Surrogate-model predictions

[ML-estimated HSE06] m-HfO2, complex of substitutional arsenic on the hafnium sublattice and interstitial hydrogen (remark: shallow levels aren't counted): transition level above valence band (0/-2) = 4.17 eV